La3Rh4Ge2(001) [No. 12] by ML-RPBE → adsorption energy of H by RPBE -0.55 eV
ZrCoAl(10-10) [No. 189] by an ML model of the study of adsorption in HSE06+D4 (starting from r2SCAN's structures) → adsorption energy of S by HSE06+D4 -3.39 eV
BaCaMn5Cu5(110) [No. 115] by an ML model of the study of adsorption in HSE06+D4 (starting from r2SCAN's structures) → adsorption energy of H by HSE06+D4 -0.70 eV
La4S7 [I-42m], (102) surface by ML-r2SCAN meta-GGA → adsorption energy of H2O by r2SCAN -1.08 eV
NdV3O9(100) [No. 15] by an ML model of the study of adsorption in HSE06 (starting from r2SCAN's structures) → adsorption energy of OH by HSE06 2.11 eV
Te3O4F(111) [No. 12] by an ML model of the study of adsorption in HSE06+D4 (starting from r2SCAN's structures) → adsorption energy of H by HSE06+D4 -0.28 eV
InCaF4(10-10) [No. 169] by an ML model of the study of adsorption in HSE06 (starting from r2SCAN+rVV10's structures) → adsorption energy of CO by HSE06 -0.16 eV
Ti2Sn2Mo2P3(210) [No. 129] by an ML model of the study of adsorption in HSE06 (starting from r2SCAN+rVV10's structures) → adsorption energy of CO by HSE06 -1.72 eV